KLiMnSe2 [I-4m2] / ML-r2SCAN+rVV10 / separation of the two highest valence bands in the VBM spin channel 0.13 eV